# Estimates from a network trained on simulations for known or invented materials

ML-r2SCAN+rVV10 run on cobalt aluminide (110) on top of nickel disilicide (110) (remark: this method failed a lab check) finished: work of separation = 3.39 J/m2